Properties predicted by machine learning (not calculations)

Sc₅Bi₃ (space group P6₃/mcm, No. 193) was studied in ML-HSE06, where its estimated energy band gap equals 0.0 eV.
Cu2Mg2Ge3I12 (space group P-1) was studied in ML-HSE06, where its estimated energy band gap equals 2.6 eV.
Within ML-HSE06, BaAlN₂S₈ (space group P3̄m1, No. 164) is found to have an estimated energy band gap of 0.0 eV.
Cd2Zn2PSe2Br (space group I-4) was studied in ML-HSE06, where its estimated energy band gap equals 2.0 eV.
Within ML-HSE06, Na₄ZnCu₃S₈ (space group Pc, No. 7) is found to have an estimated energy band gap of 0.1 eV.
RbPbNiS₂ (space group P1̄, No. 2) was studied in ML-HSE06, where its estimated energy band gap equals 1.5 eV.
Within ML-HSE06, Ni₂Ga₃AlO₈ (space group Cm, No. 8) is found to have an estimated energy band gap of 3.5 eV.
ZnScGaSe2S2 (space group P1) was studied in ML-HSE06, where its estimated energy band gap equals 2.5 eV.
Within ML-HSE06, LaSc2Zn (space group P4/mmm) is found to have an estimated energy band gap of 0.0 eV.
Within ML-GW (G0W0 from HSE06), CaLa2As2P15 (space group P21/c) is found to have an estimated energy band gap of 1.4 eV.
Within ML-HSE06, K₃PoF (space group Pm3̄m, No. 221) is found to have an estimated energy band gap of 2.7 eV.
N₁₁H₈Br₂ (space group P1̄, No. 2) was studied in ML-HSE06, where its estimated energy band gap equals 3.3 eV.
Bi₂Te₂S (space group R3̄m, No. 166) was studied in ML-evGW0, where its estimated energy band gap equals 0.7 eV.
K₃NbO₂Se₂ (space group Fmm2, No. 42) was studied in ML-HSE06, where its estimated energy band gap equals 3.5 eV.
Mn₃Al₂C₂O₂ (space group R3̄m, No. 166) was studied in ML-HSE06, where its estimated energy band gap equals 0.2 eV.
Within ML-HSE06, CsPu2F7 (space group Cmmm) is found to have an estimated energy band gap of 3.6 eV.